Machine-learning estimates, not calculations

crystal & method & remark & work of separation per unit area [J/m²] \\
\hline
Ag3PSe4(010) on CdAs2(100) & estimated r2SCAN+rVV10 & - & 0.6 \\
AgAlSe2(101) on cubic CuI(110) & estimated r2SCAN+rVV10 & - & 0.2 \\
RbCaF3(100) on SrO(100) & estimated r2SCAN+rVV10 & - & 0.7 \\
TlF(100) on 4H SiC(11-20) & estimated r2SCAN+rVV10 & - & 0.6 \\
P4/mmm FePt(100) on I-42d AgGaTe2(110) & estimated r2SCAN+rVV10 & this method failed a lab check: work of separation & 2 \\
I41md TaAs(001) on Pm-3n Nb3Au(100) & estimated r2SCAN+rVV10 & - & 4.1 \\
I4/m Ti4O5(001) on Pnma YF3(010) & estimated r2SCAN+rVV10 & this method failed a lab check: work of separation & 0.9 \\
TaSe3(001) on BeTe(110) & estimated r2SCAN+rVV10 & this method failed a lab check: work of separation & 0.3 \\